Machine-learning estimates, not calculations

{"compound": "orthorhombic BaAg₂(011)/hexagonal BN(0001) junction", "method": "ML-estimated r²SCAN+rVV10", "remark": "this method failed a lab check: work of separation", "W_sep [J/m²]": 0.4}
{"compound": "I4/mcm Cr5B3(112) on R-3m B6P(01-12)", "method": "ML-estimated r²SCAN+rVV10", "remark": "this method failed a lab check: work of separation", "W_sep [J/m²]": 3.9}
{"compound": "tetragonal Sm₂O₂Te(102)/trigonal CaZn₂P₂(101̄1) junction", "method": "ML-estimated r²SCAN+rVV10", "W_sep [J/m²]": 0.9}
{"compound": "orthorhombic SrSn(001)/tetragonal MnIr(101) junction", "method": "ML-estimated r²SCAN+rVV10", "W_sep [J/m²]": 2}
{"compound": "D0a Cu₃Al(100)/hexagonal Zr(101̄0) junction", "method": "ML-estimated r²SCAN+rVV10", "W_sep [J/m²]": 3.4}
{"compound": "trigonal Pd₃P₂S₈(0001)/hexagonal GaS(0001) junction", "method": "ML-estimated r²SCAN+rVV10", "W_sep [J/m²]": 0.1}
{"compound": "P-3m1 Ta2C(10-10) on C2/c GdNbO4(010)", "method": "ML-estimated r²SCAN+rVV10", "remark": "this method failed a lab check: work of separation", "W_sep [J/m²]": 2.2}
{"compound": "tetragonal Ni₃P(100)/cubic HoTl(110) junction", "method": "ML-estimated r²SCAN+rVV10", "W_sep [J/m²]": 3}
{"compound": "tetragonal CuInS₂(110)/orthorhombic ZrGeTe₄(010) junction", "method": "ML-estimated r²SCAN+rVV10", "W_sep [J/m²]": 0.4}
{"compound": "hexagonal Zn(0001)/cubic GaAs(111)A junction", "method": "ML-estimated r²SCAN+rVV10", "remark": "this method failed a lab check: work of separation", "W_sep [J/m²]": 1}
{"compound": "cubic CaTe(100)/rhombohedral Ca₂PI(101̄4) junction", "method": "ML-estimated r²SCAN+rVV10", "W_sep [J/m²]": 0.9}
{"compound": "tetragonal WSi₂(101)/trigonal Ta₂C(011̄1) junction", "method": "ML-estimated r²SCAN+rVV10", "W_sep [J/m²]": 3.7}